| Formula | Method | Remark | Electron Schottky barrier [eV] |
|---|---|---|---|
| cubic Co2FeSi (111) on a tetragonal MnF2 (100) substrate | ML-r2SCAN+rVV10 with HSE06 band edges | this method failed a lab check | 2.47 |
| tetragonal TaO2 (110) on a trigonal HfS2 (0001) substrate | ML-r2SCAN+rVV10 with HSE06 band edges | this method failed a lab check | 0.24 |
| Im-3m Nb(110) on R3c Ag3AsSe3(11-20) | ML-r2SCAN+rVV10 with HSE06 band edges | this method failed a lab check | 1.01 |
| tetragonal MnPt (001) on a hexagonal ZnO (10-10) substrate | ML-r2SCAN+rVV10 with HSE06 band edges | this method failed a lab check | -0.01 |
| cubic YZn (100) on a cubic CaS (100) substrate | ML-r2SCAN+rVV10 with HSE06 band edges | this method failed a lab check | 0.39 |
| cubic Nb3Ge (110) on a hexagonal WS2 (0001) substrate | ML-r2SCAN+rVV10 with HSE06 band edges | this method failed a lab check | 0.65 |
| tetragonal MoSi2 (001) on a cubic FeSi (100) substrate | ML-r2SCAN+rVV10 with HSE06 band edges | this method failed a lab check | 0.79 |
| cubic ThRh3 (100) on a rhombohedral Ga7Te10 (01-12) substrate | ML-r2SCAN+rVV10 with HSE06 band edges | this method failed a lab check | 0.90 |
| cubic Cu (111) on a cubic TaRuSb (100) substrate | ML-r2SCAN+rVV10 with HSE06 band edges | this method failed a lab check | 0.52 |
| I4/mcm W5Si3(100) on P63/mmc MoSe2(0001) | ML-r2SCAN+rVV10 with HSE06 band edges | this method failed a lab check | 0.51 |
| rhombohedral Ni3Se2 (10-11) on a tetragonal Rb2CaH4 (001) substrate | ML-r2SCAN+rVV10 with HSE06 band edges | this method failed a lab check | 2.21 |
| Pnma NiSi(001) on P-42m AgIn5Se8(001) | ML-r2SCAN+rVV10 with HSE06 band edges | this method failed a lab check | -0.01 |
| P63/mmc Os(10-10) on P63/mmc BaNiO3(10-10) | ML-r2SCAN+rVV10 with HSE06 band edges | this method failed a lab check | 0.46 |
| P63/mmc Os(10-11) on Fm-3m Mg2Ge(111) | ML-r2SCAN+rVV10 with HSE06 band edges | this method failed a lab check | -0.12 |
| W (110) [Im-3m] on a monoclinic In2Si2O7 (110) substrate | ML-r2SCAN+rVV10 with HSE06 band edges | this method failed a lab check | 0.41 |
| I4/mmm In(101) on Pnma YAlO3(110), fit 3 | ML-r2SCAN+rVV10 with HSE06 band edges | this method failed a lab check | 2.90 |